Approximate values from a learned model for real and hypothetical materials (not first-principles results).

- Mg2BrI3 [R-3m], I on Br's site, in the growth that favours it most: ML-r2SCAN+rVV10 with HSE06 band edges (remark: further charges may be stable) formation energy for E_F in the middle of the band gap 0.11 eV
- Y5ZrNbO12 [P1]: ML-r2SCANh static ε_r 20.9
- Ga4Sb3Te3As3 [P21/c], Ga and Sb on each other's sites, charge: 0: ML-r2SCAN+rVV10 formation energy of a close antisite pair 1.05 eV
- amorphous Si68B12Lu11Ta9 oxynitride with 46% N: ML-r²SCAN (remark: a learned potential made the glass) static k value 8.1
- LiLaNdSbO6 [#2], (001) face: ML-r²SCAN surface energy γ 1.11 J/m2
- amorphous Si0.57Al0.34Ta0.09O1.61N0.18: ML-r²SCAN (remark: a learned potential made the glass) predicted band gap E_g including band-tail states 3.44 eV
- ScSbS3 [#166], (0001) face, from the bulk band edges: ML-HSE06 valence band maximum below the vacuum level 6.19 eV
- Ta4B3 [#63]: ML-r²SCAN shear modulus 200 GPa